{"formula": "amorphous 56SiO₂-37CaO-7ZrO₂ (mol%)", "xc": "ML-r2SCAN+rVV10", "remark": "a learned potential made the glass", "Young's modulus of elasticity [GPa]": 73}
{"formula": "PtTe/single-layer SnSe", "xc": "ML-r2SCAN+rVV10 with HSE06 band edges", "remark": "this method failed a lab check", "electron barrier height [eV]": 1.2}
{"formula": "B₄BaHf₂O₁₂Pb", "sg": "P1̄, No. 2", "case": "neutral vacancy on the O sublattice, O-rich regime", "xc": "ML-r²SCAN", "defect formation energy [eV]": 6.1}
{"formula": "β-Al0.25Ga1.75O3/β-Lu0.75Y0.25GaO3 on β-Al0.25Ga1.75O3(010)", "xc": "an ML model of a dielectric-dependent hybrid with spin–orbit coupling", "remark": "this method failed a lab check", "ΔEc (second layer relative to the first layer) [eV]": 0.7}
{"formula": "ScNi₂ on Si(111)", "xc": "ML-r²SCAN", "specific interfacial energy [J/m^2]": -0.5}
{"formula": "(110)-oriented CLa₂ScSn surface", "sg": "P4/mmm, No. 123", "xc": "ML-GGA-PBEsol", "work function φ [eV]": 2.3}
{"formula": "Ga4GeSb2Te", "sg": "I-42m", "case": "N on Sb's site", "xc": "ML-HSE06", "remark": "further charges may be stable", "transition level ε(−/0) measured from the VBM [eV]": 0.8}
{"formula": "GaSb₂Y₆", "sg": "P6̄2m, No. 189", "xc": "ML-r2SCAN+rVV10", "ħω_p [eV]": 1.8}
{"formula": "GaAs/Zn₀.₃₁₂₅Mg₀.₆₈₇₅S₀.₅Se₀.₅ heterojunction, (110) orientation, at the in-plane lattice constant of Ge", "xc": "ML-HSE06 with spin–orbit coupling", "remark": "this method failed a lab check", "ΔEc (second layer relative to the first layer) [eV]": 0.3}
{"formula": "(110)-oriented In₄Ru₄Sr₃ surface", "sg": "I4̄3m, No. 217", "xc": "ML-r²SCAN", "work function φ [eV]": 2.8}
{"formula": "amorphous SiO2/HfO2 with an oxide layer of 50% Po and 50% Sr", "xc": "ML-r²SCAN", "remark": "a learned potential made the glass; this method failed a lab check; the HfO2 is largely crystalline", "Vth change [V]": -1.09}
{"formula": "(110)-oriented Cu₂MoO₄ surface", "sg": "Cmc2₁, No. 36", "xc": "ML-RPBE", "energy of chlorine adsorption with the revised Perdew–Burke–Ernzerhof (RPBE) functional [eV]": 0.0}
{"formula": "B₄Ca₄GaO₁₃Pr", "sg": "P2₁/c, No. 14", "xc": "ML-HSE06, on the structure from r2SCANh", "ε∞ (HSE06)": 3.1}
{"formula": "AgPd₃Ru₂", "sg": "P3̄m1, No. 164", "xc": "ML-r²SCAN", "ΔEf [eV per atom]": 0.1}
{"formula": "(114)-oriented AgBaN surface", "sg": "P4₂/mmc, No. 131", "xc": "ML-r2SCAN+rVV10", "work function φ [eV]": 2.6}
{"formula": "(010)-oriented CaNdO₄Sc surface", "sg": "Cmcm, No. 63", "xc": "ML-RPBE", "E_ads of CO (RPBE) [eV]": -0.4}
{"formula": "(110)-oriented Pt₃Zn surface", "sg": "Pm3̄m, No. 221", "xc": "ML-r²SCAN", "γ_surf [J/m^2]": 1.8}
{"formula": "(211)-oriented CuIrSb₂V₂ surface", "sg": "I4̄2d, No. 122", "xc": "ML-r2SCAN+rVV10", "γ_surf [J/m^2]": 1.8}
{"formula": "amorphous Hf35In31Zn27Sn7 oxide", "xc": "ML-r2SCAN+rVV10", "remark": "a learned potential made the glass", "material density [g/cm^3]": 7.6}
{"formula": "CaMg2P2", "sg": "P-3m1", "case": "P vacancy", "xc": "ML-r2SCAN with HSE06 band edges", "remark": "further charges may be stable", "transition level ε(0/+) measured from the VBM [eV]": 2.0}
{"formula": "O₁₀Sb₂TiU", "sg": "Fddd, No. 70", "xc": "ML-r²SCAN", "remark": "without LO-TO splitting", "highest optical phonon frequency at Γ [cm^-1]": 898}
{"formula": "LaSi2", "sg": "Imma", "xc": "ML-r²SCAN", "orientation-averaged linear expansion coefficient α(300 K) [ppm/°C]": 13}
{"formula": "hexagonal MoTe₂(0001)/monoclinic Te₂O₅(100) junction, coincidence cell 3", "xc": "ML-r2SCAN+rVV10", "remark": "this method failed a lab check", "separation work [J/m^2]": 0.4}
{"formula": "KSe₈Ta₃", "sg": "Pmmn, No. 59", "xc": "ML-HSE06", "estimated band-gap energy [eV]": 0.3}